Machine-learning estimates, not calculations

We ran surrogate HSE06 on the first-neighbour pair formed by Sc on the Ga sublattice and the N interstitial in wurtzite GaN (P63mc) (remark: shallow levels aren't counted) and found that its transition level above valence band (+2/+1) is 0.4 eV.
We ran ML-estimated HSE06 on a sulfur atom occupying an oxygen site beside carbon replacing an oxygen atom in bixbyite In2O3 (Ia-3) (remark: shallow levels aren't counted) and found that its +8/+6 ionization level above the VBM is 0.38 eV.